| crystal | symmetry | functional | result |
|---|---|---|---|
| MoN₂ | P-6m2, no. 187 | ML-r²SCAN | dimensionless Fröhlich hole–phonon coupling constant 0.0070 |
| Sm₃(AlO₃)S₃ | P-1, no. 2 | ML-r²SCAN | highest LO phonon frequency at Γ 731 cm⁻¹ |
| Sr₈Ce₇Ge₁₀ | Cmmm, no. 65 | ML-r²SCAN | ⟨ε2^inter⟩ (800–2500 nm) 14.0 |
| Zn₂MoO₅ | P2₁/c, no. 14 | ML-r²SCAN | hole density-of-states effective mass 5.2 m₀ |